Approximate values from a learned model for materials that may not exist

CaSmScSiO6 (Cm) was studied in ML-r2SCAN shifted to the HSE06 gap (remark: 4f levels left out), where its predicted onset above band gap equals 0.380 eV. Within ML-r2SCAN+rVV10 shifted to the HSE06 gap, Fr2In2P2O (No. 12) is found to have a birefringence at long wavelengths of 0.32.